ML-DFT-r2SCAN predicts that Co2Al [I41/amd] has a spin polarisation of current of 80 %. ML-DFT-r2SCAN predicts that Mg3Sc5Zn10Mo2 [I-4m2] has a spin polarisation of current of -5 %. ML-DFT-r2SCAN predicts that Ir2Ga3 [#60] has a spin polarisation of current of 16 %. ML-DFT-r2SCAN predicts that Na6Ta2Ti6TlCo3S22 [#12] has a spin polarisation of current of -53 %. ML-DFT-r2SCAN gives Ti7Zn4Ga10Ni2 [#187] a spin polarisation of current of -11 %. ML-DFT-r2SCAN gives Co3Au [#47] a spin polarisation of current of 65 %. ML-DFT-r2SCAN gives Ni7GeAs2 [#139] a spin polarisation of current of 17 %. ML-DFT-r2SCAN gives W5Mo6Mn [#71] a spin polarisation of current of -19 %. ML-DFT-r2SCAN predicts that Ca4Mg3Cu [P4/mmm] has a spin polarisation of current of 7 %. ML-r2SCAN+rVV10 gives Ba4MoAs4 [#137] a spin polarisation of current of 81 %. ML-DFT-r2SCAN predicts that Rh2MoGa [#216] has a spin polarisation of current of 25 %. ML-DFT-r2SCAN predicts that Ti15Ga6NiGe12 [P3] has a spin polarisation of current of -6 %.